Estimated by a model fitted to DFT

- SiGe [F-43m], diffusion of interstitial vanadium, ordered zinc-blende, q=-1: ML-estimated r2SCAN migration barrier 1.34 eV
- MgO [Fm-3m], germanium–vacancy pair moving on the magnesium sublattice, rock-salt, q=0: surrogate r2SCAN migration barrier 2.56 eV
- BeO [P6_3mc], fluorine–vacancy pair moving on the oxygen sublattice, wurtzite, q=+1: ML-estimated HSE06 migration barrier 4.84 eV
- La2O3 [P-3m1], bromine–vacancy pair moving on the oxygen sublattice, hexagonal, q=+1: ML-HSE06 migration barrier 2.83 eV